formula	symmetry	system	theory	remark	result
Hf₀.₇₁Zn₀.₁₈Nb₀.₀₆Bi₀.₀₅O₁.₈₂₅ glass	-	-	ML-r²SCAN+rVV10	a learned potential made the glass	elastic modulus 131 GPa
cubic CaAl₂O₄	Fd3̄m, #227	Vac_O⁰ center, O-rich limit	ML-r²SCAN+U	-	formation energy E_f 6.66 eV
half-Heusler LiZnN(100)/CsCl-type ThTe(110) junction	-	-	ML-r²SCAN+rVV10	this method failed a lab check	ideal work of separation 2.36 J m-2
In2GaAs2	P-6m2	-	ML-r²SCAN+rVV10	-	bulk modulus B 55 GPa
orthorhombic CaY₂O₄(201) surface	Pnma, #62	-	ML-r²SCAN+rVV10	-	specific surface energy 1.30 J m-2
ML ZrNCl on an In(001) electrode	-	-	ML-r²SCAN+rVV10	-	W_ad (unrelaxed) 0.29 J m-2
trigonal Ni₂In₃(0001) on top of cubic Li₃Sb(111)	-	-	ML-r²SCAN+rVV10 with HSE06 band edges	this method failed a lab check	n-type Schottky barrier 0.74 eV
monoclinic LiTl₅TcAu	Pm, #6	-	ML-r2SCAN	-	ω_p 3.13 eV
Co2ScB2	Cmmm	(110) surface	ML-r2SCAN	-	specific surface energy 2.66 J m-2
ML PbI₂ on an Au(100) electrode	-	-	ML-r²SCAN+rVV10	-	W_ad (unrelaxed) 0.44 J m-2
monoclinic TiVO₄(001) surface	C2/m, #12	from the bulk band edges	ML-r²SCAN+U	-	ionization potential (IP) 6.41 eV
orthorhombic Mo₂O₃(PO₄)₂(100) surface	Fmm2, #42	-	ML-r2SCAN	-	specific surface energy 0.51 J m-2
Hf₀.₃₈Si₀.₃₄B₀.₂₈O₁.₈₆ glass	-	-	ML-r²SCAN with HSE06's shift	a learned potential made the glass; this method failed a lab check	predicted optical band gap E_g from the Tauc plot 6.06 eV
TiVMo	P1	(11-1) surface	ML-r2SCAN	-	specific surface energy 2.55 J m-2
monoclinic Cu₂ReCl₆	P2₁/c, #14	-	ML-r²SCAN+U+rVV10	-	ΔH_f -0.77 eV per atom
Ga3Sc5O12	R-3	neutral O vacancy, O-rich	ML-r2SCAN	-	formation energy E_f 5.35 eV
Si₀.₇Sr₀.₃OxNy glass (N/(N+O) = 0.35)	-	-	ML-HSE06	a learned potential made the glass	predicted energy gap including band tails 4.22 eV
rhombohedral Ni₃S₂(101̄1)/cuprite Cu₂O(110) junction	-	-	ML-r²SCAN+rVV10	this method failed a lab check	ideal work of separation 1.32 J m-2
Ra2InRuO6	Fm-3m	(100) surface, from the bulk band edges	ML-HSE06	-	ionization potential (IP) 4.67 eV
tetragonal SiBi₄O₈(118) surface	I4̄, #82	-	ML-r2SCAN	-	ionization potential (IP) 5.38 eV
HfZrInAuF12	R-3	-	ML-PBEsol+U	-	static dielectric constant κ 7.6
CaAl2O2Se2	Cccm	(011) surface	ML-r²SCAN+rVV10	-	ionization potential (IP) 6.13 eV
tetragonal Y₅Rh₄Cu	P4/mmm, #123	-	ML-r2SCAN	-	rigidity modulus 37.2 GPa
hexagonal GaN(101̄0)/hexagonal PtSn(101̄0) junction	-	-	ML-r²SCAN+rVV10	this method failed a lab check	ideal work of separation 1.61 J m-2